Surrogate-model predictions

estimated DFT-HSE06 run on beta-Si3N4 (space group P63/m), Fe on Si's site next to interstitial K (remark: shallow levels aren't counted) finished: (+1/0) CTL below the CBM = 5.19 eV
estimated DFT-HSE06 run on monoclinic HfO2 (space group P21/c), fluorine–silicon complex (F(O)–Si(O)) (remark: shallow levels aren't counted) finished: (+1/0) CTL below the CBM = 2.55 eV
ML-predicted DFT-HSE06 run on tungstenite (WS2) (space group P63/mmc), fluorine–beryllium complex (F(S)–Be(i)) (remark: shallow levels aren't counted) finished: (+1/0) CTL below the CBM = 0.23 eV
estimated DFT-HSE06 run on monoclinic ZrO2 (space group P21/c), indium–silicon complex (In(Zr)–Si(Zr)) (remark: shallow levels aren't counted) finished: (−1/−2) CTL below the CBM = 0.22 eV
estimated DFT-HSE06 run on anatase TiO2 (space group I41/amd), chlorine–fluorine complex (Cl(O)–F(i)) (remark: shallow levels aren't counted) finished: (+6/+2) CTL below the CBM = 2.79 eV